# A fitted model's guesses for materials that may not exist

Y2PdAuIn6 (P4mm) by ML-r2SCAN → Poisson ratio 0.34